Estimates, from a fitted model

# ML-estimated band gap [electron volts]; ML-estimated formation energy [eV atom⁻¹]; ML-estimated thermal conductivity [W/(m K)]; ML-estimated linear expansion coefficient [ppm/K]; ML-estimated bulk modulus B [GPa]
Zn0.96Ga0.01Sb0.04Te0.99 1.99 -0.56 6.2 8.2 47.7
BaP2S6 3.56 -0.91 1.44 15.6 23.7
Ge0.5Hg0.3O0.7Se0.5 2.42 -1.00 1.49 12.5 30.8
Ho0.02La0.98CoO3 0.47 -2.58 4.63 10.9 148
Ba1.94Li0.06Si 0.67 -0.39 0.63 16.9 24.1
Gd2PdS4 1.19 -1.77 1.80 13.0 81
In0.1Ga0.9P 2.24 -0.50 23.9 5.1 84
CrAs0.1N0.9 0.53 -0.65 7.9 9.4 240
CaF2Ir5O13Sm2 0.74 -1.91 2.79 8.6 178
EuF0.06H0.94Cl 2.40 -1.91 2.17 21.7 41.8
Be3V2O8 (beryllium orthovanadate) 3.28 -2.66 6.3 10.8 85
Zn0.99Ni0.01Te 2.19 -0.59 9.8 8.2 49.4
ordered ZnGe0.5Si0.5P2 2.02 -0.36 20.0 6.0 88
TaCd2Co2N5 1.14 -0.19 5.6 6.9 160
K4Zr2.1Hf0.9Se15 1.77 -1.14 0.85 23.2 24.4
Ag2Hg3S8Sn2 1.66 -0.32 0.56 10.0 41.3